Machine-learning estimates, not calculations

surrogate r²SCAN+rVV10 predicts that P4/mmm titanium aluminide (101) on a Fd-3m YNi2(111) substrate has a W_sep of 3.16 J/m².

surrogate r²SCAN+rVV10 predicts that P4/mbm Ta3B2(110) on Pnma YF3(010) (remark: this method failed a lab check: work of separation) has a W_sep of 1.09 J/m².

surrogate r²SCAN+rVV10 gives I4/mmm La2BiO2(103) on a Fm-3m titanium nitride (100) substrate a W_sep of 1.11 J/m².

surrogate r²SCAN+rVV10 gives P-6m2 tungsten mononitride (0001) on a Cmcm scandium monosilicide (111) substrate a W_sep of 4.53 J/m².

surrogate r²SCAN+rVV10 predicts that P6/mmm LaGa2(10-11) on a P2/c Lu2WO6(001) substrate (remark: this method failed a lab check: work of separation) has a W_sep of 1.42 J/m².

surrogate r²SCAN+rVV10 predicts that I41/a calcium tungstate (101) on a Pnma TcP3(100) substrate has a W_sep of 0.43 J/m².

surrogate r²SCAN+rVV10 predicts that Pnma Ni3B(010) on R-3c NaNO3(0001) (remark: this method failed a lab check: work of separation) has a W_sep of 0.87 J/m².

surrogate r²SCAN+rVV10 predicts that Cmcm Hf3AlN(001) on a Cmcm CaTi2O4(001) substrate has a W_sep of 2.41 J/m².

surrogate r²SCAN+rVV10 gives Pm-3m neodymium hexaboride (111) on a Fm-3m Co2MnSi(111) substrate a W_sep of 3.14 J/m².

surrogate r²SCAN+rVV10 gives P4/nmm SrTiN2(001) on a P21/m hafnium triselenide (001) substrate a W_sep of 0.81 J/m².

surrogate r²SCAN+rVV10 predicts that Fm-3m Ni(110) on P21/c MoO2(10-1) has a W_sep of 1.89 J/m².

surrogate r²SCAN+rVV10 gives I4/mcm ditantalum boride (101) on a R-3m Ba2PCl(10-14) substrate (remark: this method failed a lab check: work of separation) a W_sep of 1.46 J/m².

surrogate r²SCAN+rVV10 gives Pnma ZrPtGe(100) on F-43m ZnSe(110) (remark: this method failed a lab check: work of separation) a W_sep of 2.04 J/m².

surrogate r²SCAN+rVV10 predicts that P4/mmm titanium aluminide (101) on an I4/mcm titanium diantimonide (112) substrate has a W_sep of 2.54 J/m².

surrogate r²SCAN+rVV10 gives I222 Ag2BaSnS4(001) on a P4/mmm potassium tetrachloroplatinate (001) substrate a W_sep of 0.23 J/m².

surrogate r²SCAN+rVV10 gives P6422 tantalum disilicide (0001) on a P42/mmc platinum(II) sulfide (112) substrate (remark: this method failed a lab check: work of separation) a W_sep of 3.46 J/m².

surrogate r²SCAN+rVV10 predicts that R-3m Bi(01-12) on F-43m CdSe(110) (remark: this method failed a lab check: work of separation) has a W_sep of 0.32 J/m².

surrogate r²SCAN+rVV10 gives Pm-3m FeCo(110) on a P4/mmm BaNb7O9(001) substrate a W_sep of 1.94 J/m².

surrogate r²SCAN+rVV10 gives P6/mmm titanium diboride (0001) on an Im-3m sodium(110) substrate a W_sep of 1.91 J/m².

surrogate r²SCAN+rVV10 gives Pm-3m TiRu(100) on a Pmmn TaNi3(010) substrate a W_sep of 6.11 J/m².

surrogate r²SCAN+rVV10 gives Pm-3m Sc3InN(100) on an Im-3m lithium(110) substrate a W_sep of 1.46 J/m².

surrogate r²SCAN+rVV10 gives I41/a barium molybdate (101) on a P63/mmc tungsten disulfide (0001) substrate a W_sep of 0.3 J/m².

surrogate r²SCAN+rVV10 gives P63/mmc cobalt(10-10) on a Fm-3m sodium bromide (110) substrate (remark: this method failed a lab check: work of separation) a W_sep of 0.79 J/m².

surrogate r²SCAN+rVV10 predicts that C2/m Nb6C5(110) on a R-3m SrSn2As2(0001) substrate has a W_sep of 1.8 J/m².